ML-GW (G₀W₀@r2SCAN) gives β-BiNbO4 a predicted E_gap of 4.1 eV.

ML-HSEsol predicts that LiInTeS (No. 24) has a predicted E_gap of 2.5 eV.

ML-DFT-HSE06 predicts that Rb2TiGeO4 (Pmmn) has a predicted E_gap of 4.1 eV.

ML-G0W0 with spin-orbit coupling gives SrMgZnTeO6 (P-3) a predicted E_gap of 5.4 eV.

ML-DFT-HSE06 predicts that LiNbSe2 (lithium niobium selenide) (No. 194) has a predicted E_gap of 1.0 eV.

ML-DFT-HSE06 gives Ca5Mg3Si2N8 (No. 31) a predicted E_gap of 3.1 eV.

ML-DFT-HSE06 gives CuCoBr4 (copper cobalt bromide) (No. 10) a predicted E_gap of 1.1 eV.

ML-DFT-HSE06 gives Sr2Ir7Pd7Se45 (strontium iridium palladium selenide) (No. 2) a predicted E_gap of 0.0 eV.

ML-DFT-HSE06 predicts that SbVO5 (No. 15) has a predicted E_gap of 3.6 eV.

ML-DFT-HSE06 predicts that Hf2ZrGeF16 (P2/c) has a predicted E_gap of 8.3 eV.

ML-HSE06+D3 gives In5SnSb3Se (No. 1) a predicted E_gap of 0.3 eV.

ML-G0W0 with spin-orbit coupling gives TiSnO4 (titanium tin oxide) (No. 65) a predicted E_gap of 3.6 eV.

ML-GW (G₀W₀@r2SCAN) predicts that In2SbP (No. 122) has a predicted E_gap of 0.8 eV.

ML-DFT-HSE06 gives Nd3Cu3Sb4 (neodymium copper antimonide) (No. 220) (remark: 4f levels left out) a predicted E_gap of 0.5 eV.

ML-DFT-HSE06 gives LiKIn2Te4 (lithium potassium indium telluride) (No. 7) a predicted E_gap of 2.1 eV.

ML-DFT-HSE06 gives CsLi2TaSe4 (Ama2) a predicted E_gap of 3.1 eV.

ML-DFT-HSE06 predicts that MoPtInO6 (P42nm) has a predicted E_gap of 1.6 eV.

ML-DFT-HSE06 predicts that ZnCd3Bi4Se10 (zinc cadmium bismuth selenide) (No. 7) has a predicted E_gap of 1.6 eV.

ML-DFT-HSE06 gives Cu4Zn4NiO9 (copper zinc nickel oxide) (No. 44) a predicted E_gap of 2.5 eV.

ML-DFT-HSE06 predicts that KNa2ScCl3F3 (No. 4) has a predicted E_gap of 6.6 eV.

ML-DFT-HSE06 gives Ba6MgMnSn8O24 (No. 146) a predicted E_gap of 2.1 eV.

ML-DFT-HSE06 predicts that Sr6La6CrSb3O22 (No. 15) has a predicted E_gap of 3.0 eV.

ML-DFT-HSE06 gives Mg3TiAl4O7 (magnesium titanium aluminum oxide) (No. 59) a predicted E_gap of 0.7 eV.

ML-DFT-HSE06 gives KBi3SiO7 (No. 173) a predicted E_gap of 4.0 eV.